Predictions of a model fitted to DFT (not first-principles results).

[ML-r2SCAN+rVV10] KRbYTl2BS5 (P21/m, no. 11), Tl–K exchange defect, charge: 0: energy to exchange two nearby atoms = 0.22 eV
[ML-r2SCAN+U] stibivanite-2O (VSb2O5), antimony–vanadium anti-site defect pair, charge: 0: energy to exchange two nearby atoms = 2.85 eV
[ML-DFT-r2SCAN] TaMn2CrSb2As2 (P-3m1, no. 164), Cr–Mn exchange defect, charge: 0: energy to exchange two nearby atoms = 0.36 eV
[ML-DFT-r2SCAN] PdZrCu2 (P4mm), Pd and Zr on each other's sites, charge: 0: energy to exchange two nearby atoms = 1.40 eV
[ML-DFT-r2SCAN] Rh3Si (rhodium silicide) (Pmma, no. 51), Rh–Si exchange defect, charge: 0: energy to exchange two nearby atoms = 1.78 eV
[ML-r2SCAN+rVV10] GaIrS3 (gallium iridium sulfide) (P21/m, no. 11), Ga–S exchange defect, charge: 0: energy to exchange two nearby atoms = 3.85 eV
[ML-DFT-r2SCAN] Fe2CoB2 (iron cobalt boride) (Immm, no. 71), Fe–Co exchange defect, charge: 0: energy to exchange two nearby atoms = 0.10 eV
[ML-DFT-r2SCAN] AgCuAl2O4 (silver copper aluminum oxide) (P-6m2, no. 187), Ag–Cu exchange defect, charge: 0: energy to exchange two nearby atoms = 0.27 eV